Machine-learning estimates, not calculations

Q: What does estimated HSE06 give for the Cr_i defect next to interstitial K in silicon (remark: shallow levels aren't counted)?
A: The location of ε(+2/+1) above the valence band edge is 0.69 eV.

Q: What does surrogate HSE06 give for a vacancy on the Ga site next to a missing Zn atom in crystalline InGaZnO4, with Ga and Zn ordered in rows (remark: shallow levels aren't counted)?
A: The location of ε(-2/-4) above the valence band edge is 2.34 eV.

Q: What does ML-predicted HSE06 give for one W atom in place of a host Ga atom directly beside the S-on-As substitution in cubic GaAs?
A: The binding energy (positive if they attract) (S_As(+1) + W_Ga(+1) → S_As–W_Ga(+2)) is 0.01 eV.

Q: What does ML-estimated HSE06 give for diffusing Ni interstitials in the +2 charge state in InGaAs2 [P-4m2] (ordered zinc-blende)?
A: The kinetic barrier to long-range diffusion is 0.61 eV.

Q: What does ML-HSE06 give for F at an O site beside Ba substituting for Si in α-quartz SiO2 (remark: shallow levels aren't counted)?
A: The transition level above valence band (0/-1) is 2.29 eV.

Q: What does ML-estimated HSE06 give for W in place of one Ti atom next to a Na_i interstitial in anatase (TiO2)?
A: The binding energy when E_F lies at mid-gap is -0.12 eV.

Q: What does ML-predicted HSE06 give for a Zr vacancy paired with a vacancy on the Zr site in Hf0.5Zr0.5O2 in hafnia's polar orthorhombic form, with Hf and Zr in alternate (001) planes (remark: shallow levels aren't counted)?
A: The 0/-1 level, VBM-referenced is 1.54 eV.

Task: estimate the surrogate HSE06 result for germanium at a carbon site next to a vacancy on the carbon site in cubic diamond (C).
Answer: energy lowering upon pairing, Ge_C(0) + v_C(+1) → Ge_C–v_C(+1) 5.86 eV

Q: What does ML-estimated r2SCAN give for the -2 state of Bi on C moving with a neighbouring V_C in 4H-SiC?
A: The activation energy for migration is 4.51 eV.

Task: estimate the ML-HSE06 result for the Hf_Si-Li_i pair in β-Si3N4 (remark: shallow levels aren't counted).
Answer: E(+1/0) − E_VBM 3.87 eV

Q: What does surrogate HSE06 give for the Lu_Hf-N_i pair in monoclinic HfO2?
A: The binding energy for Lu_Hf(-1) + N_i(+3) → Lu_Hf–N_i(+2) is 1.11 eV.

Q: What does ML-predicted HSE06 give for the -1 state of H_int in InP [F-43m] (zinc-blende)?
A: The diffusion barrier is 1.2 eV.

Q: What does surrogate HSE06 give for the Zr_Hf-V_Si complex in hafnon, HfSiO4 (remark: shallow levels aren't counted)?
A: The transition level above valence band (+2/+1) is 0.09 eV.

Q: What does estimated HSE06 give for one Ag atom in place of a host Si atom as a nearest neighbour of interstitial H in SiGe, ordered as zinc blende (the real alloy is random)?
A: The pair binding energy (Ag_Si(0) + H_i(-1) → Ag_Si–H_i(-1)) is 0.99 eV.

Task: estimate the ML-predicted HSE06 result for S substituting for Se next to the Mn interstitial in zinc-blende ZnSe.
Answer: binding energy of the neutral pair 0.2 eV

Task: estimate the ML-estimated HSE06 result for the first-neighbour pair formed by substitutional Mo on the Al site and Li at a site normally held by Al in α-Al2O3 [R-3c].
Answer: binding energy of the complex formed via Li_Al(-2) + Mo_Al(+3) → Li_Al–Mo_Al(+1) 3.02 eV

Task: estimate the ML-HSE06 result for Cr at an interstitial site in the first coordination shell of a single N interstitial in wurtzite AlN (remark: shallow levels aren't counted).
Answer: ε(+1/0) referenced to the valence band edge 2.84 eV

Q: What does estimated HSE06 give for a V_Se vacancy next to interstitial nickel in bulk 2H-WSe2?
A: The fixed-charge binding energy for v_Se(0) + Ni_i(0) → v_Se–Ni_i(0) is 1.15 eV.

Q: What does surrogate HSE06 give for a single Mn atom replacing In and substitutional S on the O site on neighbouring sites in bixbyite In2O3?
A: The binding energy (positive if they attract) (between neutral defects) is 0.39 eV.

Q: What does ML-estimated HSE06 give for the Ga_Ge-Y_Ge complex in diamond-cubic Ge [Fd-3m] (remark: shallow levels aren't counted)?
A: The thermodynamic charge transition level (0/-1) from the valence band is 0.15 eV.

Q: What does estimated HSE06 give for C at a site normally held by Zn adjacent to Zr substituting for Zn in ZnTe [F-43m] (remark: shallow levels aren't counted)?
A: The charge transition level (+4/+2) below the conduction band minimum is 2.08 eV.

Q: What does surrogate HSE06 give for the Ni_Ce-V_Ce complex in fluorite CeO2 (remark: shallow levels aren't counted)?
A: The transition level below conduction band (0/-1) is 2.22 eV.

Task: estimate the surrogate HSE06 result for interstitial Co with charge +2 in ZrO2 (tetragonal).
Answer: hopping barrier for long-range diffusion 2.37 eV

Task: estimate the ML-r2SCAN result for Cd-site Ti with an adjacent Cd vacancy, q = 0 in zinc-blende CdTe.
Answer: energy barrier for diffusion (excluding formation) 1.29 eV